ML estimates for real and hypothetical materials (not first-principles results)

When Ge1 O3 Sr2 (space group P21/c) is calculated with ML-HSE06, the clamped-ion dielectric permittivity ε(∞) is 3.70.
When the Pb1 Se1 Si4 Te4 (11-20) surface (space group R3m) is calculated with ML-r²SCAN, the γ_surf is 0.29 J/m^2.
We ran ML-r²SCAN+rVV10 on Cl2 Cs1 Re3 Se4 (space group P21/c) and found that its conduction-band effective mass is 2.14 m0.
We ran ML-HSEsol on LiHoCdP2 (space group Amm2) (remark: 4f levels left out) and found that its estimated Eg is 1.08 eV.
We ran ML-r²SCAN on beryllium in hexagonal close-packed cobalt at 900 K and found that its Gibbs free energy of grain boundary segregation is -0.28 eV.
We ran ML-r²SCAN on Ag1 Ca1 Nb1 O6 Ti1 (space group R3) and found that its K0 is 150 GPa.
When H at an interstitial site in alumotantite (AlTaO4) is calculated with an ML model of the study of a defect (r²SCAN, against HSE06's band edges) (remark: further charges may be stable), the mid-gap defect formation energy in the most favourable chemical-potential limit is 0.14 eV.
We ran ML-r²SCAN+rVV10 on Be and Se on each other's sites in BeSc2Se4 (space group Fd-3m) (charge: 0) and found that its formation energy of a pair of neighbouring anti-site defects is 5.24 eV.
When amorphous Si51Al35Sc14 oxide is calculated with an ML model of a learned potential, the mass per unit volume is 2.57 g/cm³.
When Co8 Hf9 Mg4 Sc3 (space group R3m) is calculated with ML-r²SCAN (remark: without LO-TO splitting), the highest Γ-point phonon frequency is 297 cm-1.
We ran ML-r²SCAN on Nb1 Ni4 P16 (space group C2/c) and found that its estimated Eg is 0.00 eV.
We ran ML-r²SCAN+rVV10 on C2/m CoGe(001) on P63mc MoN(10-10) (remark: this method failed a lab check) and found that its work of separation is 3.41 J/m^2.
We ran ML-r²SCAN on amorphous Fe66Ga4Mo4Zr26 (remark: a learned potential made the glass; the modulus is about 15% above a fully relaxed glass's) and found that its Young's modulus of elasticity is 110 GPa.
When amorphous Ta59Zn29Ti12 oxide is calculated with ML-r²SCAN with HSE06's shift (remark: a learned potential made the glass; this method failed a lab check), the estimated optical gap E_opt from Tauc extrapolation is 4.48 eV.
We ran ML-r²SCAN with HSE06 band edges on a Sc3CoC4 contact to ZnS(001) (remark: this method failed a lab check) and found that its Schottky barrier height for electrons is 0.77 eV.
When Al8 Fe3 Ni2 Pd1 Pt1 (space group F-43m) is calculated with ML-r²SCAN, the shear modulus μ is 82 GPa.
When amorphous Zr0.57Nb0.24Ta0.19O2.215 is calculated with ML-r²SCAN with HSE06's shift (remark: a learned potential made the glass; this method failed a lab check), the estimated optical gap E_opt from Tauc extrapolation is 4.44 eV.
When a-SiO2/a-HfO2 (oxide layer: 75% Ta + 25% Ra) is calculated with ML-r²SCAN (remark: a learned potential made the glass; this method failed a lab check; the HfO2 is largely crystalline), the gate threshold voltage shift is -0.555 V.
When a-SiO2/a-HfO2 (oxide layer: 75% U + 25% Ca) is calculated with ML-r²SCAN (remark: a learned potential made the glass; this method failed a lab check; the HfO2 is largely crystalline), the gate threshold voltage shift is -0.289 V.
We ran ML-r²SCAN+rVV10 on I6 Na2 Te1 (space group P312) and found that its average lattice thermal conductivity κL at 300 K without isotope scattering (Boltzmann transport equation, r2SCAN) is 0.43 W m-1 K-1.
When Ag1 Cu1 In2 Te4 (space group I-42m) is calculated with ML-r²SCAN, the hole mass is 0.51 m0.
When Mn/Si site exchange in Mn1 Si2 Ti1 (space group Immm) (charge: 0) is calculated with ML-r²SCAN, the formation energy of a pair of neighbouring anti-site defects is 2.21 eV.
We ran ML-r²SCAN+rVV10 with HSE06 band edges on I on S's site in InSbS (space group C2/m) (in the growth that favours it most) (remark: further charges may be stable) and found that its defect formation energy with EF halfway between the VBM and CBM is 1.05 eV.
When Pd migration by the vacancy mechanism in VFe2Pd9 (space group P4/mmm) (path: the easiest) is calculated with ML-r²SCAN on a learned potential's paths, the Em is 0.94 eV.
When amorphous Si0.75Mg0.25O1.75 is calculated with ML-r²SCAN (remark: a learned potential made the glass), the per-atom formation energy is -2.91 eV/atom.
When Fm-3m NaCl(110) on P63/mmc MoSe2(0001) is calculated with ML-r²SCAN+rVV10 with HSE06 band edges, the Ev(film) - Ev(substrate) is -2.29 eV.
When Ac4NiPt2 (space group R-3m) is calculated with ML-r²SCAN, the K0 is 45.6 GPa.
When amorphous SiO2/HfO2 with an oxide layer of 75% Be and 25% Cs is calculated with ML-r²SCAN (remark: a learned potential made the glass; this method failed a lab check; the HfO2 is largely crystalline), the gate threshold voltage shift is -0.551 V.
When amorphous Sb43S57 is calculated with ML-r²SCAN+rVV10 (remark: a learned potential made the glass), the Young's modulus of elasticity is 19.5 GPa.
We ran ML-r²SCAN+rVV10 on Si2N2O(100) [Cmc21] deposited on AgAlTe2(110) [I-42d] (remark: this method failed a lab check) and found that its work of separation is 1.90 J/m^2.
When C6H17SiN3S3 (space group P-1) is calculated with ML-HSE06, the estimated Eg is 4.55 eV.
When Mn7 O12 (space group R-3) is calculated with ML-r²SCAN, the K0 is 179 GPa.